Estimates for ideal, clean interfaces

crystal  theory  separation work [J/m²]
AuSn(10-10) on NdPt2(100)  ML-estimated r²SCAN+rVV10  2.46
BaAu2P4(001) on Mg2Si(110)  ML-estimated r²SCAN+rVV10  1.57
hexagonal Co(0001) on ThRh3(111)  ML-estimated r²SCAN+rVV10  3.73
P-4m2 AlInAs2(100) [zincblende (110)] on Pbam Ca2SnO4(010)  ML-estimated r²SCAN+rVV10  2.11